Estimated by a model fitted to DFT

With ML-estimated HSE06, we obtain for a nearest-neighbor pair of a Cl atom at an interstitial site and a C_O substitution in m-ZrO2 an energy lowering upon pairing, C_O(-2) + Cl_i(-1) → C_O–Cl_i(-3) of -0.01 eV. Calculations on Ga at an O site paired with substitutional P on the Ge sublattice in α-quartz GeO2 (P3121) with ML-estimated HSE06 yield a binding energy (positive if they attract) (Ga_O(+1) + P_Ge(+1) → Ga_O–P_Ge(+2)) of 0.16 eV. With ML-HSE06, we obtain for the Cd_Ga-Hf_Ga complex in wurtzite GaN (P63mc) (remark: shallow levels aren't counted) a +1/0 charge-state transition energy above the VBM of 0.07 eV. With ML-estimated HSE06, we obtain for a nearest-neighbor pair of an extra, interstitial Co atom and a V_As vacancy in zinc-blende GaAs a binding energy for v_As(-1) + Co_i(+1) → v_As–Co_i(0) of 1.19 eV. With ML-predicted r2SCAN, we obtain for F on the C site paired with a C vacancy [0] in 3C-SiC a rate-limiting migration barrier of 3.94 eV. Calculations on a complex of a Zn atom at an interstitial site and a Zn atom at an interstitial site in wurtzite ZnO (P63mc) with ML-predicted HSE06 yield a neutral complex dissociation energy of -0.53 eV. Calculations on Be on Al's site next to a vacancy of O in α-Al2O3 with surrogate HSE06 (remark: shallow levels aren't counted) yield a transition level below conduction band (+1/0) of 3.73 eV. Calculations on the Ca_Mo-P_S complex in 2H-MoS2 (P63/mmc) with ML-predicted HSE06 yield a Fermi-level-dependent binding energy at mid-gap of 0.07 eV. With estimated HSE06, we obtain for a complex of a F_O substitution and substitutional molybdenum on the yttrium sublattice in cubic Y2O3 (Ia-3) (remark: shallow levels aren't counted) a +2/+1 charge-state transition energy above the VBM of 3.62 eV. With estimated HSE06, we obtain for substitutional La on the Ga site adjacent to substitutional Be on the Ga site in CuAu-I ordered InGaAs2 (P-4m2) (an ordered alloy) an equilibrium binding energy at mid-gap of 0.2 eV. Calculations on a magnesium atom occupying a strontium site paired with a C_i interstitial in antiferrodistortive SrTiO3 with surrogate HSE06 yield a binding energy for Mg_Sr(0) + C_i(-2) → Mg_Sr–C_i(-2) of 0.58 eV. With ML-HSE06, we obtain for the K_Hf-V_Hf pair in m-HfO2 a binding energy of the pair in charge state -5 of 0.94 eV.